| Formula | Theory | Remark | Result |
|---|---|---|---|
| In₀.₇₅Ga₀.₂₅As₀.₅Sb₀.₅–In₀.₆₂₅Ga₀.₃₇₅As₀.₇₅Sb₀.₂₅ heterointerface, strained to InP (110) | ML-HSE06 with spin–orbit coupling | this method failed a lab check | valence band lineup (In₀.₇₅Ga₀.₂₅As₀.₅Sb₀.₅ measured from In₀.₆₂₅Ga₀.₃₇₅As₀.₇₅Sb₀.₂₅) 0.29 eV |
| In₀.₄₃₇₅Al₀.₁₂₅Ga₀.₄₃₇₅P–ZnSe heterointerface, strained to GaAs (110) | ML-HSE06 with spin–orbit coupling | this method failed a lab check | valence band lineup (In₀.₄₃₇₅Al₀.₁₂₅Ga₀.₄₃₇₅P measured from ZnSe) 0.42 eV |
| Al₀.₂₅Ga₀.₇₅As₀.₁₈₇₅P₀.₈₁₂₅–AlAs₀.₁₈₇₅P₀.₈₁₂₅ heterointerface, strained to GaAs (001) | ML-HSE06 with spin–orbit coupling | this method failed a lab check | valence band lineup (Al₀.₂₅Ga₀.₇₅As₀.₁₈₇₅P₀.₈₁₂₅ measured from AlAs₀.₁₈₇₅P₀.₈₁₂₅) 0.46 eV |
| In₀.₆₈₇₅Ga₀.₃₁₂₅As–In₀.₅Al₀.₁₂₅Ga₀.₃₇₅As₀.₅P₀.₅ heterointerface, strained to GaAs (001) | ML-HSE06 with spin–orbit coupling | this method failed a lab check | valence band lineup (In₀.₆₈₇₅Ga₀.₃₁₂₅As measured from In₀.₅Al₀.₁₂₅Ga₀.₃₇₅As₀.₅P₀.₅) 0.43 eV |
| In₀.₆₈₇₅Al₀.₃₁₂₅As₀.₅₆₂₅P₀.₄₃₇₅–GaAs₀.₆₂₅P₀.₃₇₅ heterointerface, strained to InAs (001) | ML-HSE06 with spin–orbit coupling | this method failed a lab check | valence band lineup (In₀.₆₈₇₅Al₀.₃₁₂₅As₀.₅₆₂₅P₀.₄₃₇₅ measured from GaAs₀.₆₂₅P₀.₃₇₅) -0.42 eV |
| Hg0.625Zn0.375Te/Cd0.8125Mg0.1875Te on CdTe(001) | ML-HSE06 with spin–orbit coupling | this method failed a lab check | valence band lineup (Hg₀.₆₂₅Zn₀.₃₇₅Te measured from Cd₀.₈₁₂₅Mg₀.₁₈₇₅Te) 0.49 eV |
| In₀.₉₃₇₅Al₀.₀₆₂₅As–Al₀.₂₅Ga₀.₇₅Sb heterointerface, strained to In₀.₁₈₇₅Ga₀.₈₁₂₅As (001) | ML-HSE06 with spin–orbit coupling | this method failed a lab check | valence band lineup (In₀.₉₃₇₅Al₀.₀₆₂₅As measured from Al₀.₂₅Ga₀.₇₅Sb) -0.71 eV |
| Ge/In0.5Al0.5As0.3125Sb0.6875 on Si0.5Ge0.5(001) | ML-HSE06 with spin–orbit coupling | this method failed a lab check | valence band lineup (Ge measured from In₀.₅Al₀.₅As₀.₃₁₂₅Sb₀.₆₈₇₅) -0.17 eV |
| In₀.₃₇₅Al₀.₆₂₅As–In₀.₁₈₇₅Al₀.₆₈₇₅Ga₀.₁₂₅As heterointerface, strained to InP (001) | ML-HSE06 with spin–orbit coupling | this method failed a lab check | valence band lineup (In₀.₃₇₅Al₀.₆₂₅As measured from In₀.₁₈₇₅Al₀.₆₈₇₅Ga₀.₁₂₅As) -0.02 eV |
| In0.4375Ga0.5625As/AlAs0.25Sb0.75 on InP(001) | ML-HSE06 with spin–orbit coupling | this method failed a lab check | valence band lineup (In₀.₄₃₇₅Ga₀.₅₆₂₅As measured from AlAs₀.₂₅Sb₀.₇₅) -0.22 eV |
| AlAs–In₀.₅Ga₀.₅P heterointerface, strained to Al₀.₄₃₇₅Ga₀.₅₆₂₅As (110) | ML-HSE06 with spin–orbit coupling | this method failed a lab check | valence band lineup (AlAs measured from In₀.₅Ga₀.₅P) -0.10 eV |
| Al₀.₁₂₅In₀.₈₇₅As–Si heterointerface, strained to Si₀.₆₅₆₂₅Ge₀.₃₄₃₇₅ (001) | ML-HSE06 with spin–orbit coupling | this method failed a lab check | valence band lineup (Al₀.₁₂₅In₀.₈₇₅As measured from Si) 0.57 eV |